Surrogate-model predictions

The interstitial Co atom [+1] in SiC (3C) was studied in ML-estimated r2SCAN, where its kinetic barrier to long-range diffusion equals 2.74 eV. A Cr atom at an interstitial site beside an As atom occupying a Si site in alpha-quartz SiO2 (space group P3221) was studied in surrogate HSE06, where its stabilization energy of the pair in As_Si(0) + Cr_i(+1) → As_Si–Cr_i(+1) equals 2.4 eV. One Al atom in place of a host Hf atom directly beside a vacant Hf site in monoclinic HfO2 was studied in estimated HSE06 (remark: shallow levels aren't counted), where its ε(0/-1) above the valence band maximum equals 1.23 eV. C on Al's site next to interstitial Cu in α-Al2O3 (space group R-3c) was studied in estimated HSE06, where its binding energy (positive if they attract) (C_Al(-1) + Cu_i(+1) → C_Al–Cu_i(0)) equals 2.8 eV. P on Ga's site next to interstitial Li in α-GaN was studied in estimated HSE06, where its binding energy of the neutral pair equals 0.58 eV. Within ML-HSE06, a nearest-neighbor pair of a carbon interstitial and germanium replacing a gallium atom in β-Ga2O3 is found to have a neutral binding energy of 0.16 eV.